Within ML-r2SCAN meta-GGA, tetragonal Al4La3Ru [No. 123] is found to have a bulk elastic modulus of 65 GPa.